crystal & space group & case & method & remark & result \\
\hline
orthorhombic NdNiIn4 & No. 63 & - & ML-r²SCAN & - & formation energy -0.45 eV per atom \\
As43Te33Ge20Se4 glass & - & - & ML-r2SCAN with HSE06's shift & a learned potential made the glass; this method failed a lab check & estimated Tauc gap 0.69 eV \\
triclinic Ge7Si25 & No. 1 & Al at the Ge position & ML-HSE & further charges may be stable & transition level above valence band (0/-1) 0.02 eV \\
ZnO-B2O3-GeO2 glass (molar ratio 85.6:11.1:3.3) & - & - & ML-r2SCAN+rVV10 & a learned potential made the glass & density 4.86 g/cm³ \\
amorphous Si57Hf25Ni18 oxynitride with 36% N & - & - & ML-r²SCAN & a learned potential made the glass & static dielectric constant 10.2 \\
tetragonal ordered Sr0.5Ca0.5Te & No. 123 & - & ML-r2SCAN+rVV10 & without LO-TO splitting & highest zone-center phonon frequency 165 cm⁻¹ \\
orthorhombic Ba4AsBr3 & No. 65 & - & ML-r²SCAN & - & shear modulus 14.9 GPa \\
P-3m1 TiSe2(0001) on P-3m1 CaMg2Sb2(0001), fit 3 & - & - & ML-r2SCAN+rVV10 with HSE06 band edges & this method failed a lab check & electron barrier 1.35 eV \\
amorphous Y34Cu33Al22La11 oxide & - & - & ML-r2SCAN+rVV10 & a learned potential made the glass & Young's modulus 100 GPa \\
Hg4Ga2Te6ClBr & P1 & - & ML-r²SCAN & - & electronic permittivity by r2SCAN 8.3 \\
amorphous Ge19Sb28Te53 & - & - & ML-r2SCAN+rVV10 & a learned potential made the glass & density 5.74 g/cm³ \\
ZnO-In2O3-SiO2-Ga2O3 glass (molar ratio 69.4:14.7:12.9:2.9) & - & - & ML-r2SCAN+rVV10 & a learned potential made the glass & Young's modulus 95 GPa \\
triclinic KZr4AlSi3O16 & No. 1 & - & ML-r²SCAN & - & mean electron effective mass 11.0 electron masses \\
rhombohedral TbGa3(BO3)4 & No. 155 & - & ML-r2SCAN+U & - & shear modulus 69 GPa \\
ZrAg on Ge(110) & - & - & ML-r2SCAN with HSE06 band edges & this method failed a lab check & electron barrier 0.55 eV \\
I-42d CdGeAs2(101) on I41/amd ThSiO4(100), fit 2 & - & - & ML-r2SCAN+rVV10 & this method failed a lab check & work of separation 0.59 J/m² \\
orthorhombic Ga2Se5 & No. 58 & - & ML-r2SCAN+D4 & - & bulk modulus 23.3 GPa \\
SiO2-La2O3-Sc2O3 glass (molar ratio 69.3:27.5:3.3) & - & - & an ML model of a learned potential & - & density 4.27 g/cm³ \\
YIn(AsO4)2 & I-4m2 & - & ML-r²SCAN & - & hole mass 3.3 m_e \\
tetragonal Ca5ZnO6 & No. 123 & - & ML-DD-RSH-CAM with spin-orbit coupling & - & estimated band gap 6.00 eV \\
ScFe6Si2Ni2 & Cmcm & neutral Ni vacancy, Ni-rich & ML-r²SCAN & - & formation energy 1.59 eV \\
Rb6B2Se3S3 & Amm2 & - & ML-r2SCAN0 & - & formation energy -1.16 eV per atom \\
orthorhombic CaZnSnIrSbO8 & No. 19 & (110) facet & an ML model of the study of adsorption in HSE06 (starting from r2SCAN's structures) & - & adsorption energy of O by HSE06 1.02 eV \\
tetragonal KSbN2 & No. 122 & - & ML-r2SCAN+rVV10 & - & hole mass 1.39 m_e \\